the Ti-Ni-Zn compound TiNiZn in Cmcm, #63 was studied in ML-r2SCAN, where its bulk modulus equals 151 GPa.
Ag$_2$NbTaO$_6$ (silver niobium tantalum oxide) in Fm-3m, #225 was studied in ML-r2SCAN+U and HSE06, where its electronic permittivity equals 5.66.
Within ML-r2SCAN with HSE06's shift, Ge–Se–S glass (7 at.% Ge, 7 at.% Se and 86 at.% S) (remark: a learned potential made the glass; this method failed a lab check) is found to have a predicted Tauc gap of 2.34 eV.
Within ML-r2SCAN, Ba2CoReO6 in Fm-3m is found to have an energy of formation of -2.36 eV/atom.
Within ML-r2SCAN, TaRe$_2$PdRhO$_{12}$ in Pmmn, #59 is found to have a hole mass of 2.59 m_e.
Within ML-r2SCAN+rVV10 with HSE06 band edges, P3$_1$21 GaPO$_4$ (10-10) on Pmc2$_1$ AlGaN$_2$ (100) [wurtzite (11-20)] is found to have a valence offset (film less substrate) of -3.31 eV.
Within ML-r2SCAN, amorphous Hf41Ti24Si24Y11 oxide (remark: a learned potential made the glass) is found to have a static dielectric constant of 15.4.
Within ML-HSE06, Sr$_3$Fe$_2$Sn$_3$O$_{12}$ (strontium iron tin oxide) in Ia-3d, #230 is found to have an electronic permittivity of 3.82.
Within ML-r2SCAN, the (111) surface plane of Th-Au-Ta compound ThAu$_4$Ta in F-43m, #216 is found to have a surface energy of 1.22 J/m2.
S in the Cu matrix (T = 400 K) was studied in ML-r2SCAN, where its free energy of segregation to grain boundaries equals -1.04 eV.
P6$_3$mc CdSe (11-20) contacted by Pm-3n Mo$_3$Ga (100) was studied in ML-r2SCAN+rVV10 with HSE06 band edges (remark: this method failed a lab check), where its electron barrier equals -0.14 eV.
Within ML-r2SCAN, the Y-Fe-Al compound Y$_3$Fe$_2$Al$_9$ in I4mm, #107 is found to have an energy of formation of -0.38 eV/atom.
the Co-Ru-Ga compound Co$_2$RuGa in Fm-3m, #225 was studied in ML-r2SCAN, where its bulk modulus equals 210 GPa.
the Ti-Co compound TiCo$_3$ in I4/mmm, #139 was studied in ML-r2SCAN (remark: without LO-TO splitting), where its top optical phonon equals 291 cm-1.
Within ML-r2SCAN+rVV10, CH$_3$O$_4$PZn in R-3, #148 is found to have a mean electron mass of 0.67 m_e.
Within ML-r2SCAN, Zn$_2$ZrO$_4$ (zinc zirconium oxide) in Fd-3m, #227 (T = 300 K) is found to have an isotopically pure lattice thermal conductivity of 4.6 W/(m K).
The (211) surface plane of Y$_3$ZrN$_4$ (yttrium zirconium nitride) in Pm-3m, #221 was studied in an ML model of the study of adsorption in HSE06 (starting from r2SCAN's structures), where its adsorption energy of N by HSE06 equals 0.03 eV.
Within ML-r2SCAN+rVV10, Ge–Sb–Se glass (62 at.% Ge, 18 at.% Sb and 20 at.% Se) (remark: a learned potential made the glass) is found to have a formation energy of 0.07 eV/atom.
Within ML-r2SCAN and r2SCAN+rVV10, NaCd$_2$F$_5$ (sodium cadmium fluoride) in Cmcm, #63 is found to have an electronic permittivity of 2.19.
Within ML-HSE06, AsRhS$_4$ in Pmn2$_1$, #31 is found to have a predicted band gap of 1.40 eV.
the Ga-Ni-Al compound GaNi$_{15}$Al$_4$ in P4/mmm, #123 was studied in ML-r2SCAN, where its plasma frequency equals 3.58 eV.
Within an ML model of a dielectric-dependent hybrid + SOC, the β-AlIn$_{0.25}$Ga$_{0.75}$O$_3$/β-Al$_{1.5}$Ga$_{0.5}$O$_3$ heterojunction, (001) orientation, at the in-plane lattice constant of β-Al$_{0.25}$In$_{0.25}$Ga$_{1.5}$O$_3$ (remark: this method failed a lab check) is found to have an electron barrier from the first layer into the second of 0.67 eV.
Fm-3m MgSe (100) contacted by Pm-3m AuZn (110) was studied in ML-r2SCAN+rVV10 with HSE06 band edges (remark: this method failed a lab check), where its electron barrier equals 0.98 eV.
Within ML-r2SCAN, quasi-harmonic to first order, the Rh-Ag-Zn compound Rh$_4$AgZn$_5$ in P4/mmm, #123 is found to have a mean linear thermal expansion at 300 K by r2SCAN of 12.3 10⁻⁶/K.
The (01-12) surface plane of ZnBe$_2$Se$_3$ (zinc beryllium selenide) in P3$_1$, #144 was studied in ML-r2SCAN+rVV10, where its ionization energy equals 6.21 eV.
the Co-Cr-Ir compound Co$_2$Cr$_3$Ir$_4$ in C2/m, #12 was studied in ML-r2SCAN, where its predicted band gap equals 0.00 eV.
Al$_2$B (aluminum boride) in P-1, #2 was studied in ML-r2SCAN, where its bulk modulus equals 116 GPa.
Within ML-DD-RSH-CAM, a vacancy on the O sublattice in Ge$_5$O$_4$S in Imm2, #44 (remark: further charges may be stable) is found to have a transition level above valence band (0/-1) of 2.05 eV.
Within ML-r2SCAN+rVV10, R-3m Sr2NBr(10-14) on P3121 GeO2(10-10) (remark: this method failed a lab check) is found to have a work of separation of 1.91 J/m².
Sn$_{0.49}$Mg$_{0.28}$In$_{0.23}$O$_x$ glass was studied in ML-r2SCAN+rVV10 (remark: a learned potential made the glass), where its density equals 5.98 g/cm³.
The (112) surface plane of KCl$_2$ (potassium chloride) in I4$_1$/a, #88 (from the bulk band edges) was studied in ML-r2SCAN+rVV10, where its ionization energy equals 6.94 eV.
YSiInO$_x$ glass (Y:Si:In = 78:18:4) was studied in ML-r2SCAN with HSE06's shift (remark: a learned potential made the glass; this method failed a lab check), where its predicted Tauc gap equals 5.23 eV.